These calculated values have been blurred a little, so none is exact

With approximate HSE06, we obtain for Ba on the Hf site in monoclinic HfO2 (remark: the host may rearrange around Ba_Hf(0)) a 0/-2 ionization level above the VBM of 1.49 eV.